Machine-learning estimates, not calculations

ML-estimated HSE06 gives the -2 state of vacancy-mediated Fe_In (V_In partner) in bixbyite In2O3 a kinetic barrier to long-range diffusion of 2.1 eV.